# Predictions of a model fitted to DFT for real and hypothetical materials (not calculations)

| formula | symmetry | case | functional | remark | result |
|---|---|---|---|---|---|
| (102)-oriented RbNa3Li10SiF18 surface | No. 5 | from the bulk band edges | ML-r2SCAN | - | VBM depth below vacuum 7.66 eV |
| RaPbSi2O6 | No. 63 | O-site H, in the growth environment that most promotes this defect | ML-r²SCAN with HSE06 band edges | further charges may be stable | defect formation energy at mid-gap 1.44 eV |
| TbNi6Ge4 | No. 166 | neutral Ni-site vacancy, Ni-rich conditions | ML-r2SCAN | - | E_f 0.34 eV |
| amorphous SiYAlON (21.6 at.% Si, 11.8 at.% Y, 4.5 at.% Al, 50.9 at.% O and 11.2 at.% N) | - | - | ML-r²SCAN+rVV10 | a learned potential made the glass | Young's modulus 109 GPa |